Estimates for ideal, clean interfaces

| Formula | Method | Remark | Work of separation [J/m²] |
|---|---|---|---|
| R-3m As(0001) on Fm-3m K2SnCl6(110) | ML-r2SCAN+rVV10 | this method failed a lab check: work of separation | 0.21 |